Machine-learning estimates, not calculations

We ran ML-r2SCAN+rVV10 on I4/mcm Fe2B(101) deposited on F-43m AlAs(111)A (remark: this method failed a lab check: work of separation) and found that its ideal work of separation is 1.87 J/m2. When a Ti(0001) coating on OsO2(101) is calculated with ML-r2SCAN+rVV10 (remark: this method has passed no lab check, and failed one on pairs that react), the ideal work of separation is 6.72 J/m2.